Estimated by a model fitted to DFT

When Y on Hf's site next to interstitial Fe in monoclinic HfO2 (P21/c) is calculated with surrogate HSE06, the binding energy (positive if they attract) (Fermi level at the conduction band's bottom) is -0.12 eV.